Note: every value here is a machine-learned estimate of the named method's result; none was calculated or measured. Some random noise has been added.

Modelling the nearest-neighbour configuration of an extra W atom between lattice sites and Sn occupying one B site in BAs with ML-predicted HSE06, one finds that the neutral-state binding energy is -0.50 eV.
This section concerns the Se-on-O substitution adjacent to the C_i defect in Y2O3 (Ia-3) (remark: all defects neutral), whose pairwise binding energy in ML-predicted HSE06 is 0.61 eV.
Based on ML-predicted r2SCAN+rVV10, the impurity-modified work of separation for the In(101)/rock salt-type LiF(110) boundary decorated with B at a coverage of 0.57 ML (remark: this method failed a lab check: a work of adhesion's change between two substrates) is estimated at 0.8 J/m².
At the ML-predicted HSE06 level, the pair binding energy (energy of the isolated neutral defects minus that of the neutral pair) for an extra Ti atom on the monolayer next to In occupying one W site in monolayer WS2 is about 2.8 eV.
Question: For the 1NN complex of one W atom in place of a host Zr atom with the S interstitial in Hf0.5Zr0.5O2 in hafnia's polar orthorhombic form, with Hf and Zr in alternate (001) planes, what is the pair binding strength (energy by which the neutral pair lies below its separate neutral constituents) in ML-predicted HSE06? Answer: 1.69 eV.
System: Mo(110) on TaN-ended ε-Fe2N-type Ta2N(11-21) with 4.9e14 H atoms per square centimetre where the two meet (remark: this method has passed no lab check, and failed one on pairs that react); functional: ML-predicted r2SCAN+rVV10; relaxed work of separation (cost per unit area of detaching the film, with the impurity on the more favourable face): 3.9 J/m².
System: a layer of Au(001) on a substrate of α-MoB-type WB(112) with a sheet density of 1.2e15 C atoms per cm² sandwiched between them (remark: not checked against measurements); functional: ML-predicted r2SCAN; relaxed separation energy per unit area: 1.1 J/m².
Q: What is the ML-predicted HSE06 total binding energy (neutral cluster relative to all its separate neutral parts, positive if bound) for a vacant site bordered by four Ga in substitutional positions in silicon? A: 5.1 eV.
As for a film of NiAl(110) on CrB-type VB(101) with F impurities at 4.4e14 cm⁻² at the interface (remark: not checked against measurements), the relaxed work of separation with ML-predicted r2SCAN comes out at about 1.78 J/m2.
For the bulk-to-interface transfer energy (dopant energy at the best interface site minus that in the semiconductor) for a single Al atom replacing Si at the junction of La and Si(110) (remark: an idealized interface), the ML-predicted r2SCAN value is -1.3 eV.
Our ML-predicted HSE06 estimate of the pair binding strength (energy by which the neutral pair lies below its separate neutral constituents) for the nearest-neighbour pair of the Sc-on-Si substitution and the N_i defect in SiGe, ordered as zinc blende (the real alloy is random) is 1.37 eV.
Estimated work of adhesion (energy per area to part the interface into relaxed surfaces, leaving the impurity where the energy is lower) for the Sr(001)/SnO(001) (litharge structure) junction incorporating 2.6e14 atoms/cm² of S (remark: this method failed a lab check: a work of adhesion's change between two substrates) (ML-predicted r2SCAN+rVV10): about 0.4 J/m².
What does ML-predicted r2SCAN give for the segregation energy (negative when the best interface site is more stable than a site inside the semiconductor) of the Zr interstitial at the Si(111) face beneath a layer of CuAl (remark: an idealized interface)? -2.12 eV.
Note that the ML-predicted r2SCAN segregation energy (minimum dopant energy over interface sites minus its energy within the semiconductor) for the Co_i defect at the plane of contact between Ni3Si (Cu3Au type) and Ge(110) (remark: an idealized interface) is -1.7 eV.
Next is the Pd(001)/RuO2(101) (rutile structure) interface after the addition of B at a coverage of 0.90 ML (remark: not checked against measurements), where ML-predicted r2SCAN puts the relaxed film-substrate work of separation at 2.6 J/m2.
Method: ML-predicted HSE06; property: total complex binding energy (summed formation energies of the neutral constituents minus that of the neutral cluster); structure: a vacancy with one Se and one Sb on neighbouring lattice sites in germanium; value: 3.6 eV.
When the N_i defect in the interfacial region of Os (hcp)/Si(001) (remark: an idealized interface) is treated with ML-predicted r2SCAN, the segregation energy (final minus initial energy as the dopant leaves the semiconductor interior for the best interface site) is -2.07 eV.
The segregation energy (final minus initial energy as the dopant leaves the semiconductor interior for the best interface site) for the As_Si substitutional defect at the interface of YAs (rock salt) on Si(001) (remark: an idealized interface), according to ML-predicted r2SCAN, is -0.91 eV.
